Estimates, from a fitted model

For each compound: ML-estimated Debye temperature [K]; ML-estimated melting point [K]; ML-estimated shear modulus [gigapascals]; ML-estimated compression modulus [GPa]; ML-estimated Young's modulus [gigapascals]
tetragonal BaCrFeAs1.8Sn0.2 (I4/mmm): 256, 1500, 34, 60, 90
BaGdTlS3: 204, 1600, 24, 42.3, 60
ZrNb2: 201, 2000, 24, 139, 65
Mg0.9In0.1: 333, 840, 20, 36.6, 51
CaSb2Rh2: 230, 1500, 34, 92, 90
LaGaSe3: 232, 1400, 25, 57, 66
cubic Pt4(As2Se)3 (F-43m): 289, 1200, 60, 154, 150
HfMn8Si14Ge: 614, 1500, 110, 161, 270